Neural-network predictions for possibly hypothetical materials (not first-principles results)

amorphous Sc53In18S29 by ML-r2SCAN (remark: a learned potential made the glass) → static dielectric constant 18
amorphous Ba0.55La0.35Si0.1O1.182N0.062 by ML-r2SCAN (remark: a learned potential made the glass) → static dielectric constant 20
amorphous 74.7GeO2·15.4ZrO2·6Bi2O3·3.8Ta2O5 by ML-r2SCAN (remark: a learned potential made the glass) → static dielectric constant 10
amorphous Si0.42Y0.3Al0.28O1.002N0.472 by ML-r2SCAN (remark: a learned potential made the glass) → static dielectric constant 11
amorphous In57Te26Sc17 oxide by ML-r2SCAN (remark: a learned potential made the glass) → static dielectric constant 17
amorphous Ga10Se90 by ML-r2SCAN (remark: a learned potential made the glass) → static dielectric constant 10
amorphous Ge25As27Se48 by ML-r2SCAN (remark: a learned potential made the glass) → static dielectric constant 11
amorphous B79Si21 oxynitride with 25% N by ML-r2SCAN (remark: a learned potential made the glass) → static dielectric constant 4.0
amorphous 74.4TeO2·16.3Ta2O5·9.3TiO2 by ML-r2SCAN (remark: a learned potential made the glass) → static dielectric constant 23
amorphous 52.7Bi2O3·47.3ZnO by ML-r2SCAN (remark: a learned potential made the glass) → static dielectric constant 22
amorphous Mo14Sb33Te53 by ML-r2SCAN (remark: a learned potential made the glass) → static dielectric constant 34
amorphous 61.3In2O3·16.8ZnO·15.1GeO2·6.7K2O by ML-r2SCAN (remark: a learned potential made the glass) → static dielectric constant 14
amorphous La0.51Y0.41Sr0.08O1.062N0.265 by ML-r2SCAN (remark: a learned potential made the glass) → static dielectric constant 23
amorphous Bi18Ge49Se33 by ML-r2SCAN (remark: a learned potential made the glass) → static dielectric constant 28
amorphous (SnO2)0.83(SiO2)0.09(WO3)0.08 by ML-r2SCAN (remark: a learned potential made the glass) → static dielectric constant 14
amorphous As61Ga20Sb19 by ML-r2SCAN (remark: a learned potential made the glass) → static dielectric constant 22
amorphous 41.6Al2O3·35.4Ta2O5·14.2HfO2·8.8SiO2 by ML-r2SCAN (remark: a learned potential made the glass) → static dielectric constant 12
amorphous Si8B27C39N26 (at.%, 2.987 g/cc) by ML-r2SCAN (remark: a learned potential made the glass) → static dielectric constant 11
amorphous Hf40P40Ba20 oxide by ML-r2SCAN (remark: a learned potential made the glass) → static dielectric constant 10
amorphous Si42Y31Ta20W7 oxynitride with 18% N by ML-r2SCAN (remark: a learned potential made the glass) → static dielectric constant 13
amorphous Si83Al13Hf4 oxide by ML-r2SCAN (remark: a learned potential made the glass) → static dielectric constant 4.3
Al89Sb11 glass by ML-r2SCAN (remark: a learned potential made the glass) → static dielectric constant 16
amorphous Ge55Te45 by ML-r2SCAN (remark: a learned potential made the glass) → static dielectric constant 30
amorphous Ti71Bi18Si6Nb5 oxide by ML-r2SCAN (remark: a learned potential made the glass) → static dielectric constant 29
amorphous Hf66Al34 oxynitride with 35% N by ML-r2SCAN (remark: a learned potential made the glass) → static dielectric constant 19
amorphous Ta57Zr28Hf15 oxide by ML-r2SCAN (remark: a learned potential made the glass) → static dielectric constant 20
amorphous (ZnO)0.529(In2O3)0.235(Ga2O3)0.235 by ML-r2SCAN (remark: a learned potential made the glass) → static dielectric constant 14
amorphous Ge19Te56Se25 by ML-r2SCAN (remark: a learned potential made the glass) → static dielectric constant 20
amorphous In41Te17Se42 by ML-r2SCAN (remark: a learned potential made the glass) → static dielectric constant 19
amorphous 79.5TeO2·20.5Ta2O5 by ML-r2SCAN (remark: a learned potential made the glass) → static dielectric constant 23
amorphous Sn15Ge9Se76 by ML-r2SCAN (remark: a learned potential made the glass) → static dielectric constant 11
amorphous 59.1SiO2·23.8ZrO2·13.5MgO·3.6B2O3 by ML-r2SCAN (remark: a learned potential made the glass) → static dielectric constant 7.3